Approximate values: calculated results with some random noise added.

Based on approximate HSE, the segregation energy (from the interior of InP) for bismuth sitting on arsenic or phosphorus sites where the In$_{0.5}$Ga$_{0.5}$As layer meets the underlying InP(001) (sheet concentration of 1.43×10¹⁴ atoms/cm²) is estimated at -0.1 eV.
With the approximate r²SCAN functional, the segregation energy (from the interior of GaN) for C_N at the AlN/GaN(0001) interface (sheet concentration of 2.85×10¹⁴ atoms/cm²) works out to about -0.03 eV.
For In in place of Si at the interface of GaP on Si(001) (1.69×10¹⁴ per cm²), we find the approximate r²SCAN segregation energy (from the interior of Si) to be -0.79 eV.
For bismuth sitting on arsenic or phosphorus sites where the In$_{0.5}$Ga$_{0.5}$P layer meets the underlying GaAs(001) (sheet concentration of 1.56×10¹⁴ atoms/cm²), the approximate HSE segregation energy (from the interior of In0.5Ga0.5P) is about -0.2 eV.
Within the approximate r²SCAN approximation, the segregation energy (from the interior of Ge) for C_Ge or C_Si at the Ge/Si(110) interface (sheet concentration of 0.8×10¹⁴ atoms/cm²) takes the value -0.3 eV.
Checked the approximate r²SCAN segregation energy (from the interior of In0.5Ga0.5As) for sulfur sitting on arsenic or phosphorus sites where the In$_{0.5}$Ga$_{0.5}$As layer meets the underlying InP(001) (sheet concentration of 0.72×10¹⁴ atoms/cm²) and got -0.05 eV.
For bismuth sitting on arsenic or phosphorus sites where the In$_{0.5}$Ga$_{0.5}$As layer meets the underlying InP(001) (sheet concentration of 1.43×10¹⁴ atoms/cm²), the segregation energy (from the interior of In0.5Ga0.5As) at the approximate HSE level of theory is -0.04 eV.
Within approximate r²SCAN, the segregation energy (from the interior of InP) for carbon sitting on arsenic or phosphorus sites where the In$_{0.5}$Ga$_{0.5}$As layer meets the underlying InP(001) (sheet concentration of 1.43×10¹⁴ atoms/cm²) comes to about -0.2 eV.
